Machine-learning estimates, not calculations

ML-r2SCAN+rVV10 predicts that Pm-3n Nb3Pt(100) on Fm-3m cobalt disilicide (110) has an ideal work of separation of 4.2 J m-2.
ML-r2SCAN+rVV10 predicts that P21/m zirconium tritelluride (001) on P4/mbm V3B2(201) has an ideal work of separation of 2 J m-2.
ML-r2SCAN+rVV10 predicts that P-3m1 magnesium iodide (0001) on P63/mmc manganese telluride (0001) has an ideal work of separation of 0.2 J m-2.
ML-r2SCAN+rVV10 gives I4/mmm tungsten disilicide (001) on P-3m1 silver subfluoride (10-10) an ideal work of separation of 2.4 J m-2.
ML-r2SCAN+rVV10 gives Fm-3m copper(111) on Cmce Bi2TeO6(010) (remark: this method failed a lab check: work of separation) an ideal work of separation of 1.6 J m-2.
ML-r2SCAN+rVV10 gives Pm-3m VTc(110) on R-3m copper aluminum oxide (01-12) (remark: this method failed a lab check: work of separation) an ideal work of separation of 1.8 J m-2.
ML-r2SCAN+rVV10 predicts that P-62m Pt2Ge(10-11) on P63/mmc osmium(0001) has an ideal work of separation of 3.9 J m-2.
ML-r2SCAN+rVV10 predicts that P42/mnm germanium dioxide (100) on Pnnm calcium chloride (010) has an ideal work of separation of 0.4 J m-2.